Machine-learning estimates for real and hypothetical materials (not simulated directly)

## a-Al0.54Si0.29Hf0.17O0.692N0.692
ML-r2SCAN+rVV10 results
remark: a learned potential made the glass
Young's modulus of elasticity: 178 GPa

## K2GeSi6O15 (Cc, #9)
ML-r²SCAN results
effective mass of holes: 9.0 m_e

## CaNi2Al (P63/mmc), (10-11) surface
ML-r²SCAN results
electron work function: 3.37 eV

## BaHf(BO3)2 (R-3c), Si on B's site
ML-r2SCAN with HSE06 band edges results
remark: further charges may be stable
trap level Et − Ev (+/0): 3.72 eV

## K3OI (100) on top of In2Si2O7 (110)
ML-r2SCAN+rVV10 with HSE06 band edges results
valence band discontinuity ΔEv (positive if higher in K3OI): 2.31 eV

## Ra2Be2SiGeB4O14 (Cc)
ML-HSE results
predicted band gap: 6.72 eV

## sinoite (Si2ON2), aluminum on the silicon site (AlSi), at the chemical potential limit most favorable to the defect
ML-r2SCAN with HSE06 band edges results
remark: further charges may be stable
ΔHf (EF = E_VBM + Eg/2): 0.53 eV

## InAlSi2S6 (I4/mcm, #140)
ML-HSEsol results
remark: without LO-TO splitting
highest optical phonon frequency at Γ: 659 1/cm

## Ba3Al5V3In9 (P2/m, #10)
ML-r²SCAN results
heat of formation: -0.29 eV per atom

## Mg9Ti8Nb12W3N21 (P6_3mc, #186)
ML-r²SCAN results
B0: 236 GPa

## Mg4Zn2Cr10Ni5O26 (P2/m, #10)
ML-r2SCAN+U results
heat of formation: -2.20 eV per atom

## bilayer LaHBr2
ML-r2SCAN+rVV10 results
remark: this method failed a lab check
W_sep: 0.212 J/m2